Machine-learning estimates, not calculations

[ML-predicted r2SCAN+rVV10] rhombohedral Ba2PCl(0001) with an indium monoselenide (0001) (P-6m2) overlayer: work of separation (WoS) = 0.17 J m-2
[ML-predicted r2SCAN+rVV10] Fm-3m Al(110) on Pm-3m Ti3AlC(110): work of separation (WoS) = 4.37 J m-2
[ML-predicted r2SCAN+rVV10] indium(101) on calcium stannate (001) (orthorhombic perovskite structure) (remark: this method failed a lab check: a work of adhesion's change between two substrates): interfacial cleavage energy = 0.99 J m-2
[ML-predicted r2SCAN+rVV10] tetragonal NbPd3(101) with an orthorhombic dicobalt silicide (001) overlayer: work of separation (WoS) = 5.16 J m-2
[ML-predicted r2SCAN+rVV10] Fd-3m Si(110) on P21/m TiS3(10-1): work of separation (WoS) = 1.72 J m-2
[ML-predicted r2SCAN+rVV10] hexagonal Zr5Al3C(10-10) with a hexagonal nickel antimonide (10-11) overlayer: work of separation (WoS) = 2.98 J m-2
[ML-predicted r2SCAN+rVV10] cubic LiZn(100) with a cubic calcium(110) overlayer: work of separation (WoS) = 1.23 J m-2
[ML-predicted r2SCAN+rVV10] cubic gallium nitride (110) with a cubic zirconium nitride (100) overlayer (remark: this method failed a lab check: work of separation): work of separation (WoS) = 1.63 J m-2
[ML-predicted r2SCAN+rVV10] cubic thorium mononitride (100) with a rhombohedral Bi3Se4(0001) overlayer: work of separation (WoS) = 1.87 J m-2
[ML-predicted r2SCAN+rVV10] tetragonal zinc silicon arsenide (101) with a cubic calcium(110) overlayer (remark: this method failed a lab check: work of separation): work of separation (WoS) = 1.94 J m-2
[ML-predicted r2SCAN+rVV10] pyrite-type platinum diarsenide (100) with a monoclinic gallium oxide (100) overlayer: work of separation (WoS) = 0.46 J m-2
[ML-predicted r2SCAN+rVV10] rhombohedral RbLuSe2(10-11) with a rhombohedral RbSmSe2(10-11) overlayer: work of separation (WoS) = 0.62 J m-2
[ML-predicted r2SCAN+rVV10] cubic magnesium selenide (100) with a hexagonal Nb5N6(10-10) overlayer (remark: this method failed a lab check: work of separation): work of separation (WoS) = 1.47 J m-2
[ML-predicted r2SCAN+rVV10] iridium(001) on Sr-terminated SrVO3(001) (cubic perovskite structure) (remark: this method has passed no lab check, and failed one on pairs that react): interfacial cleavage energy = 1.6 J m-2
[ML-predicted r2SCAN+rVV10] tetragonal zinc cyanamide (110) with a body-centered tetragonal indium(001) overlayer (remark: this method failed a lab check: work of separation): work of separation (WoS) = 0.51 J m-2
[ML-predicted r2SCAN+rVV10] P63/mmc VP(10-10) on P42/ncm AuI(001) (remark: this method failed a lab check: work of separation): work of separation (WoS) = 0.32 J m-2
[ML-predicted r2SCAN+rVV10] cubic scandium trialuminide (110) with a cubic hafnium carbide (100) overlayer: work of separation (WoS) = 1.94 J m-2
[ML-predicted r2SCAN+rVV10] cubic scandium nitride (100) with a hexagonal ruthenium(0001) overlayer (remark: this method failed a lab check: work of separation): work of separation (WoS) = 2.17 J m-2
[ML-predicted r2SCAN+rVV10] orthorhombic Bi2GeO5(100) with a hexagonal nickel nitride (0001) overlayer (remark: this method failed a lab check: work of separation): work of separation (WoS) = 1.75 J m-2
[ML-predicted r2SCAN+rVV10] tetragonal zinc germanium arsenide (110) with a kagome CoSn(10-10) overlayer (remark: this method failed a lab check: work of separation): work of separation (WoS) = 1.71 J m-2
[ML-predicted r2SCAN+rVV10] tetragonal BaNb4O6(100) with an orthorhombic FeAl3Si2(001) overlayer: work of separation (WoS) = 2.97 J m-2
[ML-predicted r2SCAN+rVV10] Fm-3m Co2MnGe(100) on I4/mmm SrO2(001) (remark: this method failed a lab check: work of separation): work of separation (WoS) = 2.62 J m-2
[ML-predicted r2SCAN+rVV10] perovskite calcium stannate (001) with an orthorhombic lanthanum ferrite (100) overlayer: work of separation (WoS) = 3.02 J m-2
[ML-predicted r2SCAN+rVV10] hexagonal technetium(10-10) with a rutile iridium oxide (101) overlayer: work of separation (WoS) = 4.36 J m-2
[ML-predicted r2SCAN+rVV10] bcc tantalum(110) with a fcc rhodium(110) overlayer: work of separation (WoS) = 6.13 J m-2
[ML-predicted r2SCAN+rVV10] Cc Cu2GeS3(010) on P63/mmc BN(0001): work of separation (WoS) = 0.27 J m-2
[ML-predicted r2SCAN+rVV10] molybdenum(110) on ruthenium diboride (210) (ruthenium diboride structure) (remark: this method has passed no lab check, and failed one on pairs that react): interfacial cleavage energy = 4.55 J m-2
[ML-predicted r2SCAN+rVV10] cubic K2Pt(110) with an orthorhombic Cu2SnTe3(010) overlayer (remark: this method failed a lab check: work of separation): work of separation (WoS) = 0.94 J m-2
[ML-predicted r2SCAN+rVV10] NaTl-type LiGa(111) with a cubic hafnium nitride (100) overlayer: work of separation (WoS) = 1.24 J m-2
[ML-predicted r2SCAN+rVV10] Fm-3m Pb(110) on Fm-3m Co(100): work of separation (WoS) = 2.36 J m-2
[ML-predicted r2SCAN+rVV10] sodium(110) on Ta-terminated tantalum nitride (0001) (ε-TaN structure) (remark: this method has passed no lab check, and failed one on pairs that react): interfacial cleavage energy = 2.1 J m-2
[ML-predicted r2SCAN+rVV10] monoclinic titanium trisulfide (10-1) with a tetragonal Ti5Se4(100) overlayer (remark: this method failed a lab check: work of separation): work of separation (WoS) = 0.76 J m-2